Estimates, from a fitted model

# ML-estimated static permittivity; ML-estimated coefficient of linear thermal expansion [10⁻⁶/K]; ML-estimated formation enthalpy [eV per atom]; ML-estimated melting point [K]; ML-estimated bulk modulus [GPa]
Ni<sub>0.382</sub>Fe<sub>2.558</sub>Al<sub>0.05</sub>O<sub>4</sub> = 18.0 10 -1.69 1700 196
Lu2MoS2O10 = 11.5 12 -2.39 1200 70
YDyP2O8 = 8.5 6.1 -3.39 1900 143
Ni1 O7 Si2 Sr2 = 8.4 10 -3.01 2000 105
Br3 Cs1 H4 Na2 O2 = 6.1 33 -1.43 580 15.4
AgAl<sub>0.1</sub>Ga<sub>0.9</sub>O<sub>2</sub> = 11.0 7.8 -1.53 1600 162
Li8 Nb7 O24 Sb1 = 34.3 14 -2.66 1400 115
Bi<sub>0.22</sub>Y<sub>0.78</sub>VO<sub>4</sub> = 16.9 5.3 -2.90 1800 129
Pb<sub>0.75</sub>Au<sub>0.25</sub>Te = 71 18 -0.26 930 37.4
B3 Ca4 S10 Y1 = 10.8 11 -1.59 1300 48.8
Sr3HBrO3 = 9.4 16 -2.71 1600 49.1
Mg<sub>0.9</sub>Be<sub>0.1</sub>O = 10.2 11 -3.11 2500 164
CuH4Cl2O8 = 5.1 26 -0.46 450 22.9
H4 O9 Se2 Zn1 = 6.8 18 -1.04 620 40.2
Ti<sub>0.25</sub>Zr<sub>0.0625</sub>Ru<sub>0.1875</sub>Hf<sub>0.25</sub>Sn<sub>0.25</sub>O<sub>2</sub> = 32.5 5.5 -2.69 1800 195
Ga2.85Cd0.15Si2O8 = 8.4 5.1 -2.63 1700 145